Formula & Symmetry & Functional & Reflectance (550 nm) [%] \\
\hline
Fe3Nb3B4 & Amm2 & ML-DFT (r2SCAN) & 52.5 \\
AgCo3B3 & R-3 & ML-DFT (r2SCAN) & 50.4 \\